Estimated by a model fitted to DFT

| crystal | space group | system | method | result |
|---|---|---|---|---|
| InP | F-43m | C(P) diffusing via V(P) in charge state 0, zinc-blende | estimated HSE06 | migration barrier 2.33 eV |
| zinc-blende ZnS | - | Ta in interstitial configuration carrying total charge +3 | surrogate r2SCAN | migration energy 1.27 eV |